Surrogate-model predictions for materials that may not exist (not first-principles results):

ML-HSE06 predicts that La₃Cu₂Sb₆Pd₂Rh₂ [P6̄2m, No. 189] has an estimated Eg of 0.0 eV.

ML-HSE06 predicts that Sr₂TeI₂ [P3̄m1, No. 164] has an estimated Eg of 3.6 eV.